Formula	Space group	Theory	m$_{e}$* [m₀]
NaCaHgSb	#216	ML-r²SCAN+rVV10	0.175
PbTi(PO$_{4}$)$_{2}$	#15	ML-r²SCAN	5.0
Sc3FeCo2As2O11	P-1	ML-r²SCAN+U	3.6
CaGe2O5	Pbam	ML-HSE06 with spin-orbit coupling where it matters, over all directions	0.36
K$_{3}$Ac(PO$_{4}$)$_{2}$	#11	ML-r²SCAN	0.51
Sr3Al4In2Si6O24	P-3	ML-r²SCAN	0.50
Sr$_{4}$LaGaCuSn$_{3}$O$_{14}$	#1	ML-r²SCAN	4.7
AlInFe2Cu2O8	C2221	ML-r²SCAN+U	5.6